Output of a DFT surrogate (not calculations)

potassium niobate–lead metastannate heterointerface, (001) orientation, at the in-plane lattice constant of KTaO3 / an ML model of a dielectric-dependent hybrid with spin–orbit coupling (remark: this method failed a lab check) / VBO (KNbO3 relative to PbSnO3): -0.40 eV
KTaO3/NaSbO3 on SrTiO3(001) / an ML model of a dielectric-dependent hybrid with spin–orbit coupling (remark: this method failed a lab check) / VBO (KTaO3 relative to NaSbO3): 0.53 eV
SrZr0.75Hf0.25O3/BaZrO3 on BaZrO3(001) / an ML model of a dielectric-dependent hybrid with spin–orbit coupling (remark: this method failed a lab check) / VBO (SrZr0.75Hf0.25O3 relative to BaZrO3): -0.15 eV
lead titanate–PbTi0.5Ge0.5O3 heterointerface, (001) orientation, at the in-plane lattice constant of K0.5Ag0.5Ta0.25Sb0.75O3 / an ML model of a dielectric-dependent hybrid with spin–orbit coupling (remark: this method failed a lab check) / VBO (PbTiO3 relative to PbTi0.5Ge0.5O3): 0.10 eV
SrHf0.25Ti0.75O3–K0.5Ag0.5NbO3 heterointerface, (001) orientation, at the in-plane lattice constant of Ba0.5Pb0.5TiO3 / an ML model of a dielectric-dependent hybrid with spin–orbit coupling (remark: this method failed a lab check) / VBO (SrHf0.25Ti0.75O3 relative to K0.5Ag0.5NbO3): -0.39 eV
Sr0.5Pb0.5HfO3–sodium antimonate heterointerface, (001) orientation, at the in-plane lattice constant of SrZr0.25Hf0.75O3 / an ML model of a dielectric-dependent hybrid with spin–orbit coupling (remark: this method failed a lab check) / VBO (Sr0.5Pb0.5HfO3 relative to NaSbO3): 1.15 eV
lanthanum gallate–CaSn0.75Ge0.25O3 heterointerface, (001) orientation, at the in-plane lattice constant of Sr0.5Pb0.5TiO3 / an ML model of a dielectric-dependent hybrid with spin–orbit coupling (remark: this method failed a lab check) / VBO (LaGaO3 relative to CaSn0.75Ge0.25O3): 0.56 eV
β-Al0.5In0.5GaO3–β-Al0.75Ga1.25O3 heterointerface, (010) orientation, at the in-plane lattice constant of β-AlIn0.5Ga0.5O3 / an ML model of a dielectric-dependent hybrid with spin–orbit coupling (remark: this method failed a lab check) / VBO (β-Al0.5In0.5GaO3 relative to β-Al0.75Ga1.25O3): 0.15 eV